A fitted model's guesses (not first-principles results).

We ran ML-r²SCAN+rVV10 on BeMo$_2$O$_7$ (Pmm2) and found that its estimated smallest direct band-gap energy E$_g$,dir is 2.75 eV.
When CoGaCrO4 (P4122) is calculated with ML-r²SCAN+U, the maximum local magnetic moment is 2.66 μ_B.
When Zr2CdPb (F-43m) is calculated with ML-r2SCAN, the imaginary part of the dielectric constant due to interband transitions at 3 eV is 16.6.
We ran ML-r2SCAN on BaMgO$_2$ (P3$_1$21) and found that its position of the strongest infrared absorption band is 431 cm-1.
When ordered CuTe$_{0.5}$Se$_{0.5}$ (P$\bar{4}$m2) is calculated with ML-r2SCAN, the Debye characteristic temperature is 172 K.
When Ca$_3$Fe$_8$Co$_3$O$_{22}$ (C2/m) is calculated with ML-r²SCAN+U, the elastic constant C$_{11}$ is 240 GPa.
When PrSn$_4$ (Imma) is calculated with ML-r2SCAN, the cohesive energy per atom with spin-orbit coupling (SOC) is 3.55 eV atom⁻¹.
We ran ML-r2SCAN on ScTiCoRu (P4mm) and found that its ratio of bulk modulus to shear modulus is 1.81.
When BaSc(RuO$_4$)F$_2$ (P2$_1$/c) is calculated with ML-r²SCAN+U, the VB1–VB2 splitting in the spin channel of the VBM is 0.002 eV.
When Sc3Zn4Ga4 (Immm) is calculated with ML-r2SCAN, the visible light transmission (VLT) through a 10 nm film is 21.8 %.
We ran ML-r2SCAN on the (001) surface of AuAs$_3$Te$_4$ (I4/mmm) and found that its directionally averaged tensile surface stress is 0.56 N/m.
When SrAgSbS3 (P21/m) is calculated with ML-r2SCAN, the phonon contribution to the Helmholtz free energy (T = 50 K) is 25.3 meV atom⁻¹.
We ran ML-r²SCAN+rVV10 with HSE06 band edges on Fd-3m YPt2(100) on Fm-3m SrO(100) (remark: this method failed a lab check) and found that its Schottky barrier Φ$_p$ is 3.65 eV.
We ran ML-r2SCAN on La7Ru2S2 (Imm2) and found that its elastic constant C$_{13}$ is 36 GPa.
When Ta$_2$Ru$_5$AlHf$_2$ (P4/mbm) is calculated with ML-r2SCAN, the imaginary part of the dielectric constant due to interband transitions at 0.75 eV is 13.1.
We ran ML-r2SCAN on CuMnGaSe$_3$ (Cm) and found that its effective hole mass for density of states calculations is 1.88 m_e.
We ran ML-r2SCAN on Ti$_3$FeO (Pm$\bar{3}$m) and found that its ratio of absorption cross-section to particle volume for a small sphere suspended in water at wavelengths of 700 to 1350 nm is 4.23 μm²/μm³.
We ran ML-r²SCAN+rVV10 shifted to the HSE06 gap on Cs$_2$Na$_3$CdI$_7$ (I$\bar{4}$3m) and found that its threshold energy for direct absorption of 10 per micrometer is 4.33 eV.
We ran ML-r2SCAN on Zr$_4$ScAlIr$_{10}$Pd$_4$ (P4/mmm) and found that its optical reflectivity R at 550 nm is 55.5 %.
When PbZrO$_3$(001) on top of ZrOSe(100) (P2$_1$3) is calculated with ML-r²SCAN+rVV10, the interface dipole potential is -0.86 eV.
When AgCd$_2$GaTe$_4$ (I$\bar{4}$2m) (for T = 300 K) is calculated with ML-r2SCAN, the four-phonon share of heat-carrying phonon scattering in per cent is 27.4.
We ran ML-r2SCAN on AuMoNiPt (Pmmm) and found that its imaginary part of the dielectric constant due to interband transitions at 1 eV is 55.8.
We ran ML-r²SCAN+rVV10 on Sc$_3$Zn$_{12}$IrRh (P4/mmm) and found that its v$_m$ is 2.76 km s⁻¹.
We ran ML-r²SCAN+rVV10 with HSE06 band edges on a F-site vacancy in ZrF$_4$ (I4/mmm) (Δμ at the growth limit of lowest defect ΔH$_f$) (remark: further charges may be stable) and found that its E$_f$(q = +1, E$_F$ = E$_{VBM}$) is -5.26 eV.